A fitted model's guesses for known or invented materials.

We ran ML-r²SCAN+U and PBEsol+U on CrHfSbO₆ (space group No. 30) and found that its low-frequency dielectric constant is 14.

When CaNiO2 (space group P4/m) is calculated with ML-HSE06, the low-frequency dielectric constant is 12.

When the potassium cobalt protactinium oxide K₃Co₂PaO₆ (space group No. 12) is calculated with ML-PBEsol+U, the low-frequency dielectric constant is 14.

We ran ML-r2SCAN on the niobium vanadium iridium germanide NbVIr₂Ge₂ (space group No. 6) and found that its low-frequency dielectric constant is 33.

We ran ML-r²SCAN and r²SCAN+rVV10 on C₇H₃O₂N₂Cl (space group No. 2) and found that its low-frequency dielectric constant is 4.4.

When Mg₃NbON₃ (space group No. 160) is calculated with ML-r2SCAN, the low-frequency dielectric constant is 34.

We ran ML-r2SCAN on the calcium indium tin oxide CaIn₂SnO₆ (space group No. 2) and found that its low-frequency dielectric constant is 11.

When KCaP3O9 (space group P-1) is calculated with ML-r2SCAN, the low-frequency dielectric constant is 6.0.

When Ce₄Pa₄Si₃MoO₂₄ (space group No. 2) is calculated with ML-r²SCAN+U and HSE06, the low-frequency dielectric constant is 20.

We ran ML-r²SCANh on the zinc gallium tin arsenide ZnGa₂SnAs₄ (space group No. 121) and found that its low-frequency dielectric constant is 14.

We ran ML-r2SCAN on Ba₂LaHg₂TaO₈ (space group No. 123) and found that its low-frequency dielectric constant is 43.

We ran ML-r2SCAN on the barium tin niobium oxide Ba₇Sn₂Nb₄O₂₁ (space group No. 14) and found that its low-frequency dielectric constant is 35.